FeAuIn₂Te₄ (space group I4̄2m, #121), at 300 K
functional: ML-r²SCAN+rVV10
lattice contribution to the thermal diffusivity: 0.6 mm²/s

RbMg₂InSe₄ (space group I4̄2m, #121), at 300 K
functional: ML-r²SCAN+rVV10
lattice contribution to the thermal diffusivity: 1.7 mm²/s

ZnNi₃O₄ (space group Pm3̄m, #221), at 300 K
functional: ML-r²SCAN+U
lattice contribution to the thermal diffusivity: 9 mm²/s

Rb₂KVCl₆ (space group Fm3̄m, #225), at 300 K
functional: ML-r²SCAN+U+rVV10
lattice contribution to the thermal diffusivity: 0.5 mm²/s